Machine-learning estimates (not simulated directly)

formula, symmetry, case, theory, remark, result
ErNaW2O8, C2/m, -, "ML-r2SCAN+rVV10, averaged at 300 K", -, mean hole mass 3.12 mₑ
Sn4Ag4Y3, C2/m, -, ML-r²SCAN, -, plasma energy in r2SCAN 2.97 eV
a-TiO2-Ta2O5-ZrO2 (molar ratio 45:18.3:36.7), -, -, ML-r²SCAN, a learned potential made the glass, static dielectric constant 23.7
a-Te38Ge36Se26, -, -, ML-r2SCAN with HSE06's shift, a learned potential made the glass; this method failed a lab check, predicted Tauc gap 0.71 eV
Y8Ge3PS4, R-3m, -, ML-r²SCAN, -, formation energy -1.81 eV/atom
Al3Ir on amorphous Al2O3, -, -, ML-r²SCAN, a learned potential made the glass; this method failed a lab check, effective work function 3.65 eV
Fe3PC2O10, P4/nbm, -, ML-r2SCAN+U, without LO-TO splitting, highest zone-center phonon 1535 cm-1
Sr4SnN4, P-1, (110) surface, ML-r2SCAN+U, -, ionization potential 2.57 eV
ZrNi2Ga contact on AlGaN2(0001), -, -, ML-r²SCAN, -, interface energy 0.86 J/m²
Ni5Si2In, Cmmm, -, ML-r²SCAN, -, bulk modulus 184 GPa
Pt3Ni5Sc4Zr5, P3, -, ML-PBEsol, -, bulk modulus 135 GPa
"InSb–In0.25Al0.75As0.6875Sb0.3125 heterointerface, strained to InP (110)", -, -, ML-HSE06 with spin–orbit coupling, this method failed a lab check, electron barrier from the first layer into the second 0.64 eV
U2SnCoO8, R3, -, "ML-r2SCAN+U, with HSE06's ε∞", -, static dielectric constant 18.7
Ga7Ca6O16, I-43d, -, ML-r²SCAN, -, bulk modulus 99 GPa
PdSn4 on AlGaN2(10-10), -, -, ML-r2SCAN with HSE06 band edges, this method failed a lab check, electron barrier 1.90 eV
a-La0.35Sr0.33Hf0.16Si0.16O1.11N0.26, -, -, ML-r2SCAN+rVV10, a learned potential made the glass, formation energy -3.06 eV/atom